Crystal; Symmetry; Functional; Result
CsRbNpS3; C2/c, #15; ML-r2SCAN+rVV10; hole mass 5 m_0
orthorhombic PbCl2 (001) grown on triclinic Ca2V2O7 (001); -; ML-r2SCAN+rVV10 with HSE06 band edges; barrier height for holes going from PbCl2 to Ca2V2O7 0.8 eV